Learned estimates of DFT results for possibly hypothetical materials (not simulated directly).

[ML-r²SCAN+rVV10] Pt3Sn(111) in contact with diplatinum silicide (112) (remark: this method failed a lab check): W_sep = 2.99 J/m^2
[ML-r²SCAN+rVV10] Ag(001) on B-ended Mo2B(001) (CuAl2 structure) (remark: this method failed a lab check): W_sep = 2.44 J/m^2
[ML-r²SCAN+rVV10] Rh(001) on VN(001) (rock salt structure) (remark: this method failed a lab check): W_sep = 3.03 J/m^2
[ML-r²SCAN+rVV10] chromium(110) in contact with tungsten disilicide (110) (remark: this method failed a lab check): W_sep = 4.52 J/m^2